SrPd2RhGa4 (space group I422) / ML-r2SCAN meta-GGA / interband ε2 (3 eV) 9.2
orthorhombic Si₃GeSb₄Pt₂₀ (space group Imm2, orthorhombic) / ML-r2SCAN meta-GGA / interband ε2 (3 eV) 16.1
hexagonal Ba₃Al₂C₃ (space group P6̄2m, hexagonal) / ML-r2SCAN meta-GGA / interband ε2 (3 eV) 6.61
rhombohedral Y₄Se₃ (space group R3̄m, rhombohedral) / ML-r2SCAN+rVV10 / interband ε2 (3 eV) 2.89
monoclinic Y₂Pd₄SiGe₃ (space group Cc, monoclinic) / ML-r2SCAN meta-GGA / interband ε2 (3 eV) 8.8
tetragonal Au₂TiRh₃ (space group P4mm, tetragonal) / ML-r2SCAN meta-GGA / interband ε2 (3 eV) 19.8
monoclinic AgCrTe₄ (space group P2/m, monoclinic) / ML-r2SCAN+rVV10 / interband ε2 (3 eV) 12.2
tetragonal BaRh₅AuP₂ (space group P4/mmm, tetragonal) / ML-r2SCAN meta-GGA / interband ε2 (3 eV) 11.3
hexagonal HoCuCa (space group P6₃/mmc, hexagonal) / ML-r2SCAN meta-GGA / interband ε2 (3 eV) 5.56
rhombohedral Pt₃S₄Sb (space group R3̄m, rhombohedral) / ML-r2SCAN meta-GGA / interband ε2 (3 eV) 13.8
Mg3Nb2GaAu2 (space group P422) / ML-r2SCAN meta-GGA / interband ε2 (3 eV) 15.0
tetragonal Ti₉Zn₃Mo₄Ir₄ (space group I4mm, tetragonal) / ML-r2SCAN meta-GGA / interband ε2 (3 eV) 22.4
Ca2Au3In4Sn2 (space group Cmmm) / ML-r2SCAN meta-GGA / interband ε2 (3 eV) 11.8
Ta4Te5Mo4 (space group C2/m) / ML-r2SCAN meta-GGA / interband ε2 (3 eV) 16.9
tetragonal La₂Cu₄In₃Al (space group P4̄m2, tetragonal) / ML-r2SCAN meta-GGA / interband ε2 (3 eV) 9.7
cubic RhPdInSn (space group F4̄3m, cubic) / ML-r2SCAN meta-GGA / interband ε2 (3 eV) 9.7
triclinic Ge₇Ti₃ (space group P1̄, triclinic) / ML-r2SCAN meta-GGA / interband ε2 (3 eV) 24.3
tetragonal ZrNiAs₂ (space group P4/nmm, tetragonal) / ML-r2SCAN meta-GGA / interband ε2 (3 eV) 14.3
orthorhombic Ni₆AlC₄ (space group Cmcm, orthorhombic) / ML-r2SCAN meta-GGA / interband ε2 (3 eV) 10.5
tetragonal Ta₁₆GeBi₉Ru₂ (space group P4/mmm, tetragonal) / ML-r2SCAN meta-GGA / interband ε2 (3 eV) 17.2
TaMoSr2 (space group P4/mmm) / ML-r2SCAN meta-GGA / interband ε2 (3 eV) 9.4
tetragonal Mg₄AuSn₃ (space group P4/mmm, tetragonal) / ML-r2SCAN meta-GGA / interband ε2 (3 eV) 9.2
Sr5PdBa2 (space group I4/mcm) / ML-r2SCAN meta-GGA / interband ε2 (3 eV) 2.77
tetragonal Sc₄HfSb₂ (space group I4/mmm, tetragonal) / ML-r2SCAN+rVV10 / interband ε2 (3 eV) 11.1